Estimates for ideal, clean interfaces

Calculations on Au(111) in contact with wurtzite-type GaN(11−20) with ML-estimated r2SCAN+rVV10 (remark: this method failed its lab check) yield a W_sep of 1.33 J/m^2. With ML-estimated r2SCAN+rVV10, we obtain for the SrAg5(0001)/AlGa3N4(010) [wurtzite (11-20)] interface (remark: this method failed a lab check: work of separation) a W_sep of 1.37 J/m^2. With ML-estimated r2SCAN+rVV10, we obtain for the ScB2(11-20)/IrSi(011) interface a W_sep of 4.86 J/m^2. With ML-estimated r2SCAN+rVV10, we obtain for the Ta(110)/CaMg2Sb2(0001) interface (remark: this method failed a lab check: work of separation) a W_sep of 1.62 J/m^2. With ML-estimated r2SCAN+rVV10, we obtain for R-3m B13C2(0001) on Fd-3m LaPt2(111) a W_sep of 4.16 J/m^2. Calculations on La(111) in contact with sinoite-type Si2N2O(110) with ML-estimated r2SCAN+rVV10 (remark: this method failed its lab check) yield a W_sep of 2.6 J/m^2. Calculations on the MgPd(111)/TiRu(100) interface with ML-estimated r2SCAN+rVV10 yield a W_sep of 3.59 J/m^2. Calculations on Ir(001) in contact with rock salt-type NbN(110) with ML-estimated r2SCAN+rVV10 (remark: this method has passed no lab check, and failed one on pairs that react) yield a W_sep of 4.48 J/m^2. Calculations on the Ti(0001)/PdGa(100) interface with ML-estimated r2SCAN+rVV10 yield a W_sep of 3.62 J/m^2. With ML-estimated r2SCAN+rVV10, we obtain for the NiSi(001)/LaTe(100) interface a W_sep of 1.65 J/m^2. With ML-estimated r2SCAN+rVV10, we obtain for Fd-3m C(111) on P41212 SiO2(101) a W_sep of 2.39 J/m^2. Calculations on R-3m Y2C(0001) on Pm-3m MgPd(111) with ML-estimated r2SCAN+rVV10 yield a W_sep of 2.71 J/m^2. With ML-estimated r2SCAN+rVV10, we obtain for R-3m HgIn(01-12) on P6/mmm AlB2(0001) a W_sep of 1.36 J/m^2. Calculations on the Mg2Si(110)/KLaO2(0001) interface with ML-estimated r2SCAN+rVV10 yield a W_sep of 0.25 J/m^2. Calculations on the Pd20Te7(01-12)/CaS(100) interface with ML-estimated r2SCAN+rVV10 (remark: this method failed a lab check: work of separation) yield a W_sep of 0.93 J/m^2. Calculations on Pm-3m LaPd3(100) on I41/amd Zr9S2(001) with ML-estimated r2SCAN+rVV10 yield a W_sep of 4.23 J/m^2. Calculations on Pnma Cr3C2(001) on P42/mnm CoGa3(001) with ML-estimated r2SCAN+rVV10 yield a W_sep of 3.77 J/m^2. With ML-estimated r2SCAN+rVV10, we obtain for the Cu(111)/SrPo(100) interface (remark: this method failed a lab check: work of separation) a W_sep of 1.08 J/m^2. With ML-estimated r2SCAN+rVV10, we obtain for the NbSb2(001)/ErMg(111) interface a W_sep of 2.99 J/m^2. With ML-estimated r2SCAN+rVV10, we obtain for the Ta5B6(010)/CdTe(111)B interface (remark: this method failed a lab check: work of separation) a W_sep of 0.99 J/m^2. Calculations on Ca(111) in contact with aluminium diboride-type YB2(10−11) with ML-estimated r2SCAN+rVV10 (remark: this method has passed no lab check, and failed one on pairs that react) yield a W_sep of 1.65 J/m^2. Calculations on Pnma CoB(001) on P63/mmc Co(10-11) with ML-estimated r2SCAN+rVV10 yield a W_sep of 4.36 J/m^2. With ML-estimated r2SCAN+rVV10, we obtain for the Nb3Pt(110)/Al(100) interface a W_sep of 4.04 J/m^2. Calculations on the rhombohedral GeTe(11-20)/Sr2GeSe4(010) interface with ML-estimated r2SCAN+rVV10 yield a W_sep of 0.48 J/m^2.